Estimates for ideal, clean interfaces

Calculations on TaAs2(20-1) on Zr3Al3C5(0001) with ML-predicted r²SCAN+rVV10 yield a work of separation of 2.47 J/m². With ML-predicted r²SCAN+rVV10, we obtain for IrP3(100) on Ge(100) a work of separation of 1.99 J/m². Calculations on P-31c Ti6O(0001) on Fd-3m YRh2(111) with ML-predicted r²SCAN+rVV10 yield a work of separation of 3.85 J/m². With ML-predicted r²SCAN+rVV10, we obtain for the Ir(111)/RhSi(001) (FeSi structure) interface (remark: this method has passed no lab check, and failed one on pairs that react) a work of separation of 3.67 J/m².